Surrogate-model predictions

crystal	theory	work of separation [J/m²]
Pm-3m LaCd(100) deposited on P4/mbm V3B2(100)	surrogate r²SCAN+rVV10	2.94